Predictions of a model fitted to DFT for possibly hypothetical materials.

SrLa3Mg4Ga2Cu8Si6 (P-3m1), (01-11) surface by ML-DFT-r2SCAN -> surface energy γ 1.13 J/m2